The numbers that follow are not calculations or measurements: all are machine-learned estimates of what the specified method would give. Some random noise has been added.

When the Au (001)/polar orthorhombic hafnia-structured ZrO₂ (210) junction incorporating an amount of P equivalent to 0.41 ML (remark: not checked against measurements) is treated with ML-DFT (r2SCAN), the interfacial work of separation is about 0.7 J/m2.
Question: For Bi substituting for Si located at the Si (001)/V₃Ge boundary (remark: an idealized interface), what is the segregation energy (final minus initial energy as the dopant leaves the semiconductor interior for the best interface site) in ML-DFT (r2SCAN)? Answer: -1.3 eV.
Entry for one Zn atom in place of a host Si atom in the interfacial region of ZrGe/Si (001) (remark: an idealized interface): ML-DFT (r2SCAN) dopant segregation energy = -2.0 eV.
System: an interface holding a sheet density of 3.5e14 N atoms per cm² between Pt (111) and Ti-terminated Ti₂AlC (0001) (remark: not checked against measurements); functional: ML-DFT (r2SCAN); work of separation (relaxed separated slabs minus the joined interface, per unit area, with the impurity on its preferred side): 3.51 J/m2.
For a system consisting of an interface between TaSi₂ and SiGe (110) containing an extra Li atom between lattice sites (remark: an idealized interface), the ML-DFT (r2SCAN) dopant segregation energy (positive if the dopant prefers the semiconductor interior to every interface site) is -1.12 eV.
The E$_{b}$ (neutral pair from neutral constituents, energy released on pairing) for a complex of an interstitial gold atom and an interstitial scandium atom in diamond cubic silicon (Fd$\bar{3}$m), according to ML-hybrid DFT (HSE06), is 1.3 eV.
The binding energy E_b (positive if bound) for neutral pair from neutral constituents obtained with ML-hybrid DFT (HSE06) for the H-N pair (H_i–N_i) in m-HfO2 is 4.3 eV.
At the ML-DFT (r2SCAN) level, the interfacial dopant segregation energy for the Sn-on-Ge substitution at the amorphous Ga₂O₃/Ge (001) interface (remark: an idealized interface; a learned potential made the glass) is about -0.5 eV.
Note on Te on a host lattice site located at the Si (001)/amorphous La₂O₃ boundary (remark: an idealized interface; a learned potential made the glass): segregation energy (negative when the best interface site is more stable than a site inside the semiconductor) with ML-DFT (r2SCAN) is -0.7 eV.
According to ML-r2SCAN+rVV10, the relaxed separation work for the Ni (111)/SnO₂ (110) stack with N at an areal density of 7.0 nm^-2 between the layers (remark: this method failed a lab check: a work of adhesion's change between two substrates) equals 1.66 J/m2.
